ML-r²SCAN+D3 gives amorphous Ge14Sb14Te36S36 (remark: a learned potential made the glass) an estimated energy gap excluding band tails of 1.34 eV.
ML-r2SCAN meta-GGA gives amorphous 40MgO–34TiO2–26SiO2 (mol%) (remark: a learned potential made the glass) an estimated Eg (with band tails) of 3.18 eV.
ML-HSE06 hybrid DFT predicts that amorphous As60Y21Ti19 oxynitride with 23% N (remark: a learned potential made the glass) has an estimated Eg (with band tails) of 3.26 eV.
ML-HSE06 hybrid DFT gives amorphous Ge41As25Se24Ga10 (remark: a learned potential made the glass) an estimated energy gap excluding band tails of 1.66 eV.
ML-HSE06 hybrid DFT gives amorphous La43Al31As26 oxide (remark: a learned potential made the glass) an estimated Eg (with band tails) of 5.16 eV.
ML-r2SCAN meta-GGA gives amorphous 79.5SiO2–14.5Sc2O3–6Al2O3 (mol%) (remark: a learned potential made the glass) an estimated Eg (with band tails) of 4.36 eV.
ML-r2SCAN meta-GGA gives amorphous Si0.48Y0.29Al0.23O1.265N0.316 (remark: a learned potential made the glass) an estimated Eg (with band tails) of 3.73 eV.
ML-r²SCAN+D3 gives amorphous Sb14Ge8Te66Se12 (remark: a learned potential made the glass) an estimated energy gap excluding band tails of 0.96 eV.
ML-HSE06 hybrid DFT gives amorphous Si19Sb5Te51Se25 (remark: a learned potential made the glass) an estimated energy gap excluding band tails of 1.73 eV.
ML-r2SCAN meta-GGA gives amorphous 68.8SiO2–27.1MgO–4.2La2O3 (mol%) (remark: a learned potential made the glass) an estimated Eg (with band tails) of 4.34 eV.
ML-HSE06 hybrid DFT gives amorphous 62.2SiO2–34.2MgO–3.6La2O3 (mol%) (remark: a learned potential made the glass) an estimated Eg (with band tails) of 5.57 eV.
ML-HSE06 hybrid DFT predicts that amorphous Si96Ta4 oxide (remark: a learned potential made the glass) has an estimated Eg (with band tails) of 6.22 eV.
ML-HSE06 hybrid DFT gives amorphous As20Sb28Te52 (remark: a learned potential made the glass) an estimated energy gap excluding band tails of 1.23 eV.
ML-r²SCAN+D3 gives amorphous As26Ge21Sb6S41Se6 (remark: a learned potential made the glass) an estimated energy gap excluding band tails of 1.71 eV.
ML-r2SCAN meta-GGA gives amorphous Si0.55Al0.45O1.001N0.516 (remark: a learned potential made the glass) an estimated Eg (with band tails) of 3.54 eV.
ML-r²SCAN+D3 predicts that amorphous As29Sb14Si10Se27Te20 (remark: a learned potential made the glass) has an estimated energy gap excluding band tails of 1.40 eV.
ML-r²SCAN+D3 predicts that amorphous Ge22Te56Se22 (remark: a learned potential made the glass) has an estimated energy gap excluding band tails of 1.10 eV.
ML-HSE06 hybrid DFT predicts that amorphous O30As7S63 (remark: a learned potential made the glass) has an estimated energy gap excluding band tails of 3.32 eV.
ML-r2SCAN meta-GGA predicts that amorphous 64GeO2–36MgO (mol%) (remark: a learned potential made the glass) has an estimated Eg (with band tails) of 3.48 eV.
ML-HSE06 hybrid DFT predicts that amorphous Al52Si48 oxynitride with 15% N (remark: a learned potential made the glass) has an estimated Eg (with band tails) of 4.69 eV.
ML-HSE06 hybrid DFT gives amorphous 37.3Al2O3–37.3MgO–11.9Ta2O5–13.4SiO2 (mol%) (remark: a learned potential made the glass) an estimated Eg (with band tails) of 5.20 eV.
ML-r2SCAN meta-GGA gives amorphous 26.5La2O3–51.7SiO2–9.5Al2O3–12.2TiO2 (mol%) (remark: a learned potential made the glass) an estimated Eg (with band tails) of 3.76 eV.
ML-HSE06 hybrid DFT predicts that amorphous Ge41Si15Sb9S18Te17 (remark: a learned potential made the glass) has an estimated energy gap excluding band tails of 1.52 eV.
ML-r2SCAN meta-GGA predicts that amorphous As84In16 oxide (remark: a learned potential made the glass) has an estimated Eg (with band tails) of 3.10 eV.